Estimated by a model fitted to DFT

| Formula | Space group | Case | Method | Result |
|---|---|---|---|---|
| β-Ga2O3 | - | Ni on Ga moving with a neighbouring V_Ga in charge state +4 | estimated r2SCAN | rate-limiting migration barrier 2.83 eV |
| Si | Fd-3m | Cl_int, q = -1, diamond-cubic | ML-predicted r2SCAN | migration barrier 1.29 eV |
| YOF | R-3m | +3 state of Ta interstitial, rhombohedral | ML-predicted r2SCAN | migration energy 1.92 eV |
| ZnTe | F-43m | Hf migration by the vacancy mechanism, zinc-blende, on Zn's site, paired with a vacancy of Zn, charge -2 | ML-estimated r2SCAN | diffusion barrier 1.61 eV |
| SiGe, ordered as zinc blende (the real alloy is random) | - | interstitial Mn atoms with charge +3 | surrogate r2SCAN | long-range migration barrier 0.92 eV |
| Y2O3 | Ia-3 | Co_int^0, bixbyite | ML-estimated r2SCAN | migration barrier 0.76 eV |
| quartz-type GeO2 | - | mobile interstitial B [+1] | estimated HSE06 | migration barrier 1.52 eV |
| MgO | Fm-3m | mobile interstitial Pt carrying total charge 0, rock-salt | estimated r2SCAN | rate-limiting migration barrier 0.86 eV |
| ZnSe | - | interstitial Sb atom in charge state +1, zinc-blende | ML-estimated r2SCAN | kinetic barrier to long-range diffusion 0.72 eV |
| AlAs | - | Ge on interstitial sites in the +2 charge state, zinc-blende | estimated r2SCAN | energy barrier for diffusion (excluding formation) 1.47 eV |
| zircon, ZrSiO4 | - | +3 state of As on interstitial sites | ML-estimated HSE06 | migration energy 1.32 eV |
| CdTe | F-43m | +2 state of the W_Cd-V_Cd pair, zinc-blende | surrogate r2SCAN | kinetic barrier to long-range diffusion 1.78 eV |
| wurtzite BeO | - | I_O–V_O pair, q = +3 | ML-r2SCAN | migration barrier 3.36 eV |
| HfZrO4 | Pc | Al migration by the interstitial mechanism, ordered ferroelectric, charge -1 | estimated r2SCAN | kinetic barrier to long-range diffusion 1.42 eV |
| In2O3 | Ia-3 | Ge_i, q = 0, bixbyite | surrogate HSE06 | energy barrier for diffusion (excluding formation) 1.05 eV |
| SiC | F-43m | Co migration by the interstitial mechanism, 3C, charge +3 | estimated HSE06 | hopping barrier for long-range diffusion 3.71 eV |
| Si2N2O | - | interstitial Mn atom [+1], orthorhombic | ML-r2SCAN | rate-limiting migration barrier 0.35 eV |
| rhombohedral LiTaO3 | - | interstitially diffusing H in the -1 charge state | surrogate r2SCAN | migration enthalpy 0.74 eV |
| GaSb | F-43m | mobile interstitial W in charge state +2, zinc-blende | ML-predicted HSE06 | migration energy 1.09 eV |
| WS2 | P63/mmc | interstitial germanium diffusion, bulk 2H, charge 0 | ML-predicted HSE06 | migration barrier 1.1 eV |
| Nb | - | Nb-site Bi with an adjacent Nb vacancy, bcc | ML-predicted r2SCAN | migration barrier 1.16 eV |
| HfSiO4 | - | 0 state of interstitial Ti atoms, zircon-type | surrogate HSE06 | migration barrier 0.7 eV |
| ZnO | P63mc | +3 state of Y interstitial, wurtzite | ML-estimated r2SCAN | migration energy 1.03 eV |
| zinc-blende GaAs | - | interstitial Sn atoms [+1] | ML-estimated HSE06 | migration barrier 1.08 eV |
| InP | - | Al substituting In and migrating via a In vacancy, q = -3, zinc-blende | ML-predicted r2SCAN | migration energy 2.26 eV |
| AlN | - | Mo(i) in the +1 charge state, wurtzite | estimated r2SCAN | migration barrier 1.96 eV |
| TiO2 | P42/mnm | Y(Ti) diffusing via V(Ti) carrying total charge -5, rutile | ML-r2SCAN | migration enthalpy 2.01 eV |
| Al2O3 | R-3c | Si migration by the interstitial mechanism, corundum, charge -2 | ML-predicted HSE06 | migration barrier 1.86 eV |
| ZrO2 | P42/nmc | Ag migration by the interstitial mechanism, tetragonal, charge +1 | surrogate r2SCAN | energy barrier for diffusion (excluding formation) 1.63 eV |
| BAs | F-43m | H_i, q = -1, zinc-blende | estimated r2SCAN | migration barrier 1.1 eV |
| HfO2 | Pca21 | Co migration by the interstitial mechanism, polar orthorhombic, charge +2 | ML-r2SCAN | long-range migration barrier 2.76 eV |
| germanium | - | Ge-site O with an adjacent Ge vacancy in charge state -2 | estimated HSE06 | long-range migration barrier 1.73 eV |